A fitted model's guesses.

ML-DFT (r2SCAN) run on potassium hexafluorotantalate in R-3 finished: Debye temperature of the mean phonon frequency = 508 K
ML-DFT (r2SCAN) run on Ni4P4Ta5 in I4/m finished: Debye temperature of the mean phonon frequency = 434 K